{"compound": "amorphous aluminum silicon lanthanum oxynitride (Si/(Al+Si+La) = 0.24, La/(Al+Si+La) = 0.07, N/(N+O) = 0.35)", "method": "ML-r²SCAN", "remark": "a learned potential made the glass", "estimated gap with tail states [eV]": 3.13}
{"compound": "monoclinic NbSe₃ (001)/trigonal GeO₂ (101̄1) contact", "method": "ML-r2SCAN+rVV10 with HSE06 band edges", "remark": "this method failed a lab check", "electron barrier [eV]": 1.39}
{"compound": "O₄Sn₃", "space_group": "P2₁/c", "system": "Mgᵢ", "method": "an ML model of the study of a defect (r2SCAN+rVV10, against HSE06's band edges)", "remark": "further charges may be stable", "defect's formation energy in mid-gap, under the growth that favours it [eV]": 2.07}
{"compound": "rhombohedral ZnPdF₆ (0001)/InSe (0001) (P6̄m2) stack", "method": "ML-r2SCAN+rVV10 with HSE06 band edges", "valence offset (film less substrate) [eV]": -3.40}
{"compound": "Cu3In2GaO6", "space_group": "Pm", "method": "ML-HSE06, on the structure from r2SCAN+U", "electronic permittivity": 4.56}
{"compound": "Ga₂AsSb (110) with a Ti overlayer", "method": "ML-r²SCAN", "interface energy [J/m²]": -0.78}
{"compound": "InAl2Mg", "space_group": "I-42d", "method": "ML-LDA", "bulk modulus [GPa]": 59}
{"compound": "cubic YZn (100)/cubic TiPtSn (100) contact", "method": "ML-r2SCAN+rVV10 with HSE06 band edges", "remark": "this method failed a lab check", "electron barrier [eV]": 0.66}
{"compound": "Al0.125Ga0.875As0.5625P0.4375/Cd0.375Mg0.625S0.125Se0.6875Te0.1875 on Ge(110)", "method": "ML-HSE06 + spin-orbit coupling", "remark": "this method failed a lab check", "hole barrier from the first layer into the second [eV]": 0.62}
{"compound": "BaO₁₆Se₄Sr₃(100) surface", "space_group": "P1̄", "method": "ML-r²SCAN", "surface energy [J/m²]": 0.39}
{"compound": "InAs/GaSb₀.₈₁₂₅As₀.₁₈₇₅ on AlP₀.₂₅Sb₀.₇₅(001)", "method": "ML-HSE06 + spin-orbit coupling", "remark": "this method failed a lab check", "electron barrier from the first layer into the second [eV]": 0.76}
{"compound": "CrGe₃La₂Ni₄", "space_group": "Pm", "method": "ML-HSE06", "estimated band gap [eV]": 0.00}
{"compound": "AgCs₅O₂Te(110) surface", "space_group": "P4/mmm", "system": "from the bulk band edges", "method": "ML-r2SCAN+rVV10", "ionization potential [eV]": 2.21}
{"compound": "CaSn5", "space_group": "P6/mmm", "method": "ML-r²SCAN", "shear modulus [GPa]": 14.8}
{"compound": "interface between Fe (110) and Y₂Si₂O₇ (111) (thortveitite type)", "method": "ML-r2SCAN+rVV10", "remark": "this method failed a lab check", "work of separation [J/m²]": 1.31}
{"compound": "a-Ge₀.₂₂Si₀.₁₃As₀.₀₇Se₀.₅₈", "method": "ML-r2SCAN+D3", "remark": "a learned potential made the glass", "estimated gap without tail states [eV]": 1.80}